Crystal  Space group  Method  Debye temperature [K]
Ni4Zr5  I4/mmm  ML-r²SCAN  289
Sr3Al2Ge4  C2/m  ML-r²SCAN  311